We used a machine-learned model to estimate what the named method would give for every value below; these are not calculations or measurements. Some random noise has been added.

The ML-estimated HSE06 data give the binding energy E$_{b}$ (energy cost of separating the pair) for neutral pair from neutral constituents for the vacancy-Cr pair (V$_\text{Zr}$–Cr$_\text{Hf}$) in ordered Hf$_{0.5}$Zr$_{0.5}$O$_{2}$ (Pc, an ordered alloy) as 1.67 eV.
Based on ML-estimated r2SCAN+rVV10, the relaxed film-substrate work of separation for the Al(111)/SnO2(110) (rutile type) boundary decorated with nitrogen at a coverage of 3/4 ML (remark: this method failed a lab check: a work of adhesion's change between two substrates) is estimated at about 2.71 J m-2.
Going by ML-estimated HSE06, the Eb (neutral pair from neutral constituents, positive = bound) for the complex formed by zinc at an interstitial site and substitutional sodium in diamond (C) should be about 8.1 eV.
In the ML-estimated r2SCAN+rVV10 description of the Cu(001)-on-CaF2(111) (fluorite type) interface carrying manganese at 3.9 atoms per nm² (remark: this method failed a lab check: a work of adhesion's change between two substrates), the relaxed separation energy per unit area is 0.9 J m-2.
Here the segregation energy per atom (most stable interface position minus a position inside the semiconductor) for the Lu/Si(001) heterointerface hosting boron occupying one Si site (remark: an idealized interface) is given by ML-estimated r2SCAN as -1.44 eV.
The ML-estimated HSE06 data give the pair binding energy for neutral pair from neutral constituents (> 0 is attractive) for a F–Fe defect pair (F_Ge–Fe_Si) in zinc-blende SiGe (No. 216, ordered alloy structure) as 2.35 eV.
For the complex formed by Co at an interstitial site and B at an interstitial site in diamond cubic Si, ML-estimated HSE06 gives the pairing energy for neutral pair from neutral constituents (energy released on pairing) as about 2.0 eV.
For the segregation energy (minimum dopant energy over interface sites minus its energy within the semiconductor) of an extra carbon atom between lattice sites at the plane of contact between amorphous Ga0.9Al0.1O1.5 and Si(001) (remark: an idealized interface; a learned potential made the glass), ML-estimated r2SCAN yields -0.67 eV.
The ML-estimated r2SCAN segregation energy (best interface site versus semiconductor bulk, negative values favour pile-up) for an extra scandium atom between lattice sites at the interface between Cd and SiGe(110) (remark: an idealized interface) is -2.16 eV.
The binding energy Eb (neutral pair from neutral constituents, positive = bound) for Ru on Si's site next to interstitial Sc in zinc-blende SiGe (F-43m, an ordered alloy), according to ML-estimated HSE06, is about 1.88 eV.
Next is the Pd(111)/Hf-terminated SrHfO3(101) (orthorhombic perovskite type) junction incorporating a sheet density of 1.4e15 fluorine atoms per cm² (remark: this method failed a lab check: a work of adhesion's change between two substrates), where ML-estimated r2SCAN+rVV10 puts the relaxed interfacial work of separation at 2.1 J m-2.
[ML-estimated r2SCAN] The relaxed separation energy per unit area for the Pd(001)/TiO2(110) (rutile structure) boundary decorated with 11.8 atoms of chlorine per square nanometre (remark: not checked against measurements) is 0.47 J m-2.
Question: For Cl incorporated on the Se sublattice next to Al in an interstitial position in zinc monoselenide (ZnSe), what is the binding energy (positive if they attract) (between neutral defects) in ML-estimated HSE06? Answer: 0.5 eV.
Estimated binding energy (positive if they attract) (between neutral defects) for the Br–S complex (Br_Sb–S_Sb) in zincblende GaSb (F4̄3m) (ML-estimated HSE06): about 0.24 eV.
Within the ML-estimated r2SCAN approximation, the minimum segregation energy (interface minus semiconductor interior, at the most favourable site) for the TaGe2/Ge(111) heterointerface hosting the indium-on-Ge substitution (remark: an idealized interface) takes the value about -0.8 eV.
System: the (Na_Si + P_C) complex in 4H-SiC; functional: ML-estimated HSE06; association energy (neutral defects, positive means attraction): 3.54 eV.
Estimated interface segregation energy (lowest-energy interface site minus semiconductor bulk site) for ZrMo2 (relaxed from COD 1522745) on Si(110) with aluminum occupying one Si site at the interface (remark: an idealized interface) (ML-estimated r2SCAN): -1.86 eV.
